Estimates, from a fitted model

For each compound: ML-estimated polycrystalline bulk modulus [GPa]; ML-estimated room-temperature thermal conductivity [W/(m K)]; ML-estimated formation enthalpy [eV/atom]; ML-estimated thermal expansion coefficient [10⁻⁶/K]; ML-estimated Debye temperature [K]
AsPMn: 110 6.2 -0.34 11.1 512
CeFeAs: 80 3.22 -0.93 12.8 275
Y<sub>6</sub>ErSb<sub>3</sub>S<sub>6</sub>: 62 1.66 -1.93 10.4 274
Na2Zn(CO3)2 (R-3): 67 1.93 -1.84 20.2 453
ordered Si<sub>0.5</sub>Ge<sub>1.5</sub>Cl<sub>5</sub>: 11 0.80 -1.07 29.5 159
B<sub>4</sub>Ru<sub>5</sub>: 310 37.8 -0.30 7.2 548
TiVInC: 160 26.6 -0.57 9.7 485
Dy<sub>2</sub>BaAl<sub>2</sub>O<sub>7</sub>: 160 2.95 -3.66 9.0 515
Na<sub>3</sub>BH<sub>6</sub>: 19 2.43 -0.30 36.2 415
cubic NiMnSCe (Im-3m): 80 2.69 -1.03 14.7 281
Sb<sub>2</sub>S<sub>0.3</sub>Se<sub>2.7</sub>: 30 0.81 -0.26 19.6 177
TiP3: 110 11.2 -0.68 10.7 543
monoclinic SrLi<sub>2</sub>MnV<sub>2</sub>O<sub>8</sub> (P2<sub>1</sub>/c): 77 1.90 -2.61 12.2 449
BrRu: 49 12.4 -0.19 18.9 188
Lu(InSe<sub>2</sub>)<sub>3</sub>: 45 0.83 -0.97 12.0 193
AsPt<sub>3</sub>: 210 3.36 -0.24 11.1 205
Ir<sub>0.2814</sub>Rh<sub>0.3886</sub>S<sub>2</sub>: 120 8.4 -0.51 8.3 413
La<sub>2</sub>Ge<sub>3</sub>CSn<sub>4</sub>N<sub>10</sub>: 90 3.42 -0.39 8.2 365
CsCoS2: 29 2.30 -0.88 19.9 204
Cl<sub>2</sub>H<sub>4</sub>O<sub>2</sub>Zn: 19 1.49 -1.19 26.2 258
In<sub>0.62</sub>Fe<sub>0.38</sub>Sb: 59 4.74 -0.07 14.9 209
Er<sub>2</sub>Ho<sub>5</sub>Cr<sub>2</sub>Te<sub>2</sub>: 59 1.19 -0.61 11.9 194
Tl1.94Cd0.06Mn2O7: 210 3.30 -1.45 8.5 381
STe<sub>2</sub>: 19 1.58 0.01 26.8 161